Surrogate-model predictions

According to surrogate r2SCAN+rVV10, aluminum nitride (10−10) (wurtzite type) with a Pt3Sn(111) overlayer (remark: this method failed its lab check) has a work of separation of 2.47 J/m^2. According to surrogate r2SCAN+rVV10, yttrium monosilicide (010) covered by Ti3AlC(110) has a work of separation of 3.28 J/m^2. At the surrogate r2SCAN+rVV10 level, hafnium germanate (112) covered by lutetium(0001) (remark: this method failed a lab check: work of separation) shows a work of separation of 3.65 J/m^2. According to surrogate r2SCAN+rVV10, trigonal germanium dioxide (10-10) covered by AuSn4(001) (remark: this method failed a lab check: work of separation) has a work of separation of 1.72 J/m^2.